Calculated results with some random noise added

According to approximate HSE06, the Li_Zn substitutional defect in the first coordination shell of one Ag atom in place of a host Zn atom in wurtzite ZnO (P63mc) (remark: a level of Li_Zn(0) may be missing; Li_Zn probably holds its hole too weakly here) has a binding energy with pair and constituents neutral of 1.16 eV.
At the approximate HSE06 level, a complex of Ge in place of one Si atom and a missing Si atom in β-Si3N4 (remark: Ge_Si–v_Si can rearrange into a lower defect) shows a ε(-1/-2) referenced to the valence band edge of 1.94 eV.
According to approximate HSE06, Zr interstitial [+4] in bixbyite Sc2O3 has a rate-limiting migration barrier (in all three dimensions) of 2.75 eV.
According to approximate HSE06, Sn on Hf's site next to interstitial O in monoclinic HfO2 (P21/c) has a charge-conserving binding energy for Sn_Hf(0) + O_i(0) → Sn_Hf–O_i(0) of 0 eV.
At the approximate HSE06 level, Ca on Ga's site next to interstitial Ga in wurtzite GaN shows a binding energy evaluated at the valence band's top of 2.58 eV.
According to approximate HSE06, B at a site normally held by C and a single As atom replacing C side by side in diamond has an energy lowering upon pairing, As_C(+1) + B_C(-1) → As_C–B_C(0) of 0.85 eV.
According to approximate HSE06, the nearest-neighbour pair of Li substituting for Al and one Ca atom in place of a host Al atom in wurtzite AlN has a binding energy for all-neutral constituents of 1.4 eV.
According to approximate HSE06, C at an O site next to N in place of one O atom in Hf0.5Zr0.5O2 in hafnia's polar orthorhombic form, with Hf and Zr in alternate (001) planes (remark: a level of C_O–N_O may be missing) has a +1/0 thermodynamic level (from VBM) of 3.78 eV.